ML estimates for possibly hypothetical materials

* SnIr2Si2 (P2, No. 3): ML-r2SCAN stiffness coefficient c66 84 GPa